crystal; space group; case; theory; result
Ba3ScInSb4; Pmn2_1; temperature: 300; ML-r²SCAN+rVV10; mean lattice thermal conductivity with one isotope of each element at 300 K by the Boltzmann equation in r2SCAN 1.19 W/(m K)
ordered AlSb0.5P0.5; P31m; T/K = 300; ML-r2SCAN; isotopically pure lattice thermal conductivity 37 W/(m K)